Output of a DFT surrogate for known or invented materials (not simulated directly):

We ran ML-r2SCAN+rVV10 on Ag1 Br3 Cs1 Na1 (Pbcn) and found that its predicted band gap is 3.12 eV.